# Predictions of a model fitted to DFT for known or invented materials

[ML-r2SCAN] Li₂Cu₆O₁₃ in P2/m, No. 10: TCW = 2 K
[ML-r2SCAN] ordered Ba₀.₇₅Sr₀.₂₅NiGe in C2/m, No. 12: D_calc = 5.90 g/cm3
[ML-r2SCAN] AgPt₅ in Cmmm, No. 65: elastic constant C44 = 77.5 GPa
[ML-r2SCAN] Y2WAu3Ir4 in P-4m2: Im ε_inter at ħω = 1.25 eV = 30.4